Estimates for ideal, clean interfaces

Crystal & Method & Remark & Work of separation (WoS) [J m⁻²] \\
\hline
interface between CuZn(110) and Si-ended Mo$_{5}$Si$_{3}$(110) & ML-predicted r²SCAN+rVV10 & this method has passed no lab check, and failed one on pairs that react & 2.59 \\